A fitted model's guesses (not calculations).

Formula	Method	Remark	Result
a-AlTaO4/1L WSe2 heterojunction	ML-r2SCAN with hybrid band edges	a learned potential made the glass; this method failed a lab check	CBO (AlTaO4 relative to WSe2) 0.73 eV
a-Zn0.6Hf0.4O1.4/4H-SiC heterojunction	ML-r2SCAN with hybrid band edges	a learned potential made the glass; this method failed a lab check	CBO (Zn0.6Hf0.4O1.4 relative to 4H-SiC) -0.51 eV
a-Dy0.9Al0.1S1.09N0.27/Si heterojunction	ML-r2SCAN with hybrid band edges	a learned potential made the glass; this method failed a lab check; 4f levels left out	CBO (Dy0.9Al0.1S1.09N0.27 relative to Si) 1.11 eV
a-Ga0.6Al0.4O0.91N0.39/4H-SiC heterojunction	ML-r2SCAN with hybrid band edges	a learned potential made the glass; this method failed a lab check	CBO (Ga0.6Al0.4O0.91N0.39 relative to 4H-SiC) -0.66 eV
amorphous Tm2Ti2O7 on AlGaAs2	ML-r2SCAN with hybrid band edges	a learned potential made the glass; this method failed a lab check; 4f levels left out	CBO (Tm2Ti2O7 relative to AlGaAs2) 0.50 eV
a-Lu0.6Nb0.4O1.9/GaN heterojunction	ML-r2SCAN with hybrid band edges	a learned potential made the glass; this method failed a lab check	CBO (Lu0.6Nb0.4O1.9 relative to GaN) 1.15 eV
a-Sr0.6Sc0.4O1.2/GaN heterojunction	ML-r2SCAN with hybrid band edges	a learned potential made the glass; this method failed a lab check	CBO (Sr0.6Sc0.4O1.2 relative to GaN) 1.55 eV
a-P2Ti2O9/4H-SiC heterojunction	ML-r2SCAN with hybrid band edges	a learned potential made the glass; this method failed a lab check	CBO (P2Ti2O9 relative to 4H-SiC) 0.88 eV